Estimates, from a fitted model

Columns: ML-estimated atomic volume [Å³]; ML-estimated bulk modulus [GPa]; ML-estimated elastic modulus [gigapascals]
NaZnAsH2O5, 11.51 47.4 59
La6NiI10, 39.9 20.8 26.3
Yb2Sn3Co, 22.9 70 92
Pd5Ir6B2, 13.21 273 228
NiH4O6P2Cl2, 12.41 30.1 46.5
SrCa3H6Cl2O6, 13.08 38.9 50.0
LiH4C4N2ClO3, 11.15 14.0 21.7
K4Cu2SbC2F15, 15.16 28.3 29.6
HgTe0.68O0.32, 26.9 48.2 34.8
Nb2SnO, 15.96 152 151
CaHoFe2O5, 11.83 139 177
CeAl4Os (Pmma), 18.13 115 156
Mn2Cu9Mo6Pt, 13.48 189 210
Co2VO5, 10.99 125 131
RbZr2CoBr11, 31.3 12.7 18.8
TaCu2Te3, 24.7 33.5 53
Pr2Zr2Se2O5, 17.63 114 147
Zn4N, 14.24 82 98
LiNb0.65Ta0.35O3 (#161), 10.56 125 176
Tl2MnH12S2O14, 11.18 25.7 26.2
CsSn0.86Ge0.14Br3, 38.3 17.0 21.8
Mg2ZnCuTe4, 29.5 42.7 43.0
KSmB5O12Cl, 13.48 51 67
TmBi2S4Cl (#123), 23.7 49.4 63
Sr6Nd2Mn4O17, 12.82 135 184
VAsAu, 16.20 122 120
BaAl2As2, 25.8 49.6 78
ZrGe6Ir6, 15.33 207 230
Ba3B10Cl2O17, 12.79 56 79
BaSn4.9Pb0.1, 29.7 39.0 42.6
CeS4As12, 24.0 31.3 47.0
BaH8C2Mo2N2O4, 11.39 24.5 38.2